Estimates for ideal, clean interfaces

{"formula": "tetragonal ditungsten boride (001)/cubic YZn(100) junction", "xc": "ML-estimated r2SCAN+rVV10", "interface separation energy [J/m^2]": 4.07}
{"formula": "tetragonal dimolybdenum nitride (001)/hexagonal SrAs(10-10) junction", "xc": "ML-estimated r2SCAN+rVV10", "remark": "this method failed a lab check: work of separation", "interface separation energy [J/m^2]": 1.8}
{"formula": "tetragonal tin(101)/face-centered cubic aluminum(111) junction", "xc": "ML-estimated r2SCAN+rVV10", "interface separation energy [J/m^2]": 1.22}
{"formula": "hexagonal aluminum nitride (11-20)/layered perovskite Ca3Ti2O7(110) junction", "xc": "ML-estimated r2SCAN+rVV10", "interface separation energy [J/m^2]": 2.16}
{"formula": "Pmc21 AlGaN2(100) [wurtzite (11-20)] on F-43m CdSe(110)", "xc": "ML-estimated r2SCAN+rVV10", "interface separation energy [J/m^2]": 0.69}
{"formula": "P4/mbm Nb3B2(111) on P-3m1 Nd2O2S(0001)", "xc": "ML-estimated r2SCAN+rVV10", "remark": "this method failed a lab check: work of separation", "interface separation energy [J/m^2]": 1.85}
{"formula": "potassium(110)/Sc-terminated scandium diboride (11−21)", "xc": "ML-estimated r2SCAN+rVV10", "remark": "this method has passed no lab check, and failed one on pairs that react", "work of interfacial separation per unit area [J/m^2]": 0.57}
{"formula": "hexagonal Pt2Si3(10-10)/orthorhombic bismuth oxysulfide (110) junction", "xc": "ML-estimated r2SCAN+rVV10", "remark": "this method failed a lab check: work of separation", "interface separation energy [J/m^2]": 1.28}
{"formula": "cubic copper(I) iodide (110)/rhombohedral RbSmS2(10-14) junction", "xc": "ML-estimated r2SCAN+rVV10", "interface separation energy [J/m^2]": 0.51}
{"formula": "tetragonal niobium tetratelluride (111)/orthorhombic barium chloride (001) junction", "xc": "ML-estimated r2SCAN+rVV10", "remark": "this method failed a lab check: work of separation", "interface separation energy [J/m^2]": 0.3}
{"formula": "face-centered cubic platinum(110)/CsCl-type YAg(110) junction", "xc": "ML-estimated r2SCAN+rVV10", "interface separation energy [J/m^2]": 4.58}
{"formula": "orthorhombic IrGe(101)/hexagonal AuSn(10-10) junction", "xc": "ML-estimated r2SCAN+rVV10", "interface separation energy [J/m^2]": 1.99}
{"formula": "C2/m Al2O3(100) on I4/mmm Ba2PbO4(112)", "xc": "ML-estimated r2SCAN+rVV10", "interface separation energy [J/m^2]": 0.89}
{"formula": "FeB-type titanium monoboride (101)/hexagonal neodymium(0001) junction", "xc": "ML-estimated r2SCAN+rVV10", "interface separation energy [J/m^2]": 2.94}
{"formula": "Fd-3m HfMo2(110) on Im-3m Li(100)", "xc": "ML-estimated r2SCAN+rVV10", "interface separation energy [J/m^2]": 2.12}
{"formula": "calcium(001)/magnesium silicon nitride (100)", "xc": "ML-estimated r2SCAN+rVV10", "remark": "this method failed its lab check", "work of interfacial separation per unit area [J/m^2]": 1.77}
{"formula": "monoclinic Co2Al9(101)/body-centered cubic molybdenum(100) junction", "xc": "ML-estimated r2SCAN+rVV10", "interface separation energy [J/m^2]": 4.38}
{"formula": "monoclinic molybdenum dioxide (010)/hexagonal cobalt(10-10) junction", "xc": "ML-estimated r2SCAN+rVV10", "interface separation energy [J/m^2]": 2.05}
{"formula": "hexagonal titanium(0001)/tetragonal manganese(II) fluoride (101) junction", "xc": "ML-estimated r2SCAN+rVV10", "remark": "this method failed a lab check: work of separation", "interface separation energy [J/m^2]": 3.26}
{"formula": "tetragonal titanium diantimonide (101)/cubic YIr2(110) junction", "xc": "ML-estimated r2SCAN+rVV10", "interface separation energy [J/m^2]": 3.24}
{"formula": "P63/mmc Ti(10-11) on I4/mmm TiGa3(001)", "xc": "ML-estimated r2SCAN+rVV10", "interface separation energy [J/m^2]": 4.07}
{"formula": "tetragonal ditungsten boride (001)/MgCu2-type YNi2(100) junction", "xc": "ML-estimated r2SCAN+rVV10", "interface separation energy [J/m^2]": 4.57}
{"formula": "R32 Ni3S2(10-11) on C2/m As2Te3(100)", "xc": "ML-estimated r2SCAN+rVV10", "remark": "this method failed a lab check: work of separation", "interface separation energy [J/m^2]": 0.5}
{"formula": "cubic iridium(110)/hexagonal beryllium oxide (11-20) junction", "xc": "ML-estimated r2SCAN+rVV10", "remark": "this method failed a lab check: work of separation", "interface separation energy [J/m^2]": 1.11}
{"formula": "tetragonal dinickel boride (101)/orthorhombic Ir2Si(001) junction", "xc": "ML-estimated r2SCAN+rVV10", "interface separation energy [J/m^2]": 4.11}
{"formula": "Fm-3m Cu(111) on P21/m Nb2Se3(10-1)", "xc": "ML-estimated r2SCAN+rVV10", "interface separation energy [J/m^2]": 1.3}
{"formula": "hexagonal beryllium oxide (10-10)/B1 sodium hydride (100) junction", "xc": "ML-estimated r2SCAN+rVV10", "interface separation energy [J/m^2]": 0.44}
{"formula": "P4/mmm FePt(101) on P63/mmc Na3Sb(10-10)", "xc": "ML-estimated r2SCAN+rVV10", "remark": "this method failed a lab check: work of separation", "interface separation energy [J/m^2]": 1.12}
{"formula": "rhombohedral CuRhO2(01-12)/tetragonal PZT 50/50 (100) [perovskite (110)] junction", "xc": "ML-estimated r2SCAN+rVV10", "interface separation energy [J/m^2]": 1.36}
{"formula": "P6/mmm NbAu2(10-10) on Fd-3m LaRh2(100)", "xc": "ML-estimated r2SCAN+rVV10", "interface separation energy [J/m^2]": 4.13}
{"formula": "cubic MgAg(100)/tetragonal dimolybdenum nitride (001) junction", "xc": "ML-estimated r2SCAN+rVV10", "interface separation energy [J/m^2]": 2.17}
{"formula": "tetragonal Y2BiO2(001)/cubic magnesium aluminate (110) junction", "xc": "ML-estimated r2SCAN+rVV10", "remark": "this method failed a lab check: work of separation", "interface separation energy [J/m^2]": 1.53}